- TcOsSi4 (space group P-6m2), (10-11) surface: ML-r2SCAN meta-GGA surface energy γ 1.9 J m-2
- BH3O3 (space group P21/c): ML-DD-RSH-CAM estimated band-gap energy 11.2 eV
- RbHS3 (space group P21): ML-HSE06 hybrid DFT estimated band-gap energy 2.8 eV
- amorphous Hf0.8Ca0.2O1.8 on InP: ML-r²SCAN with hybrid band edges (remark: a learned potential made the glass; this method failed a lab check) electron barrier height 2.7 eV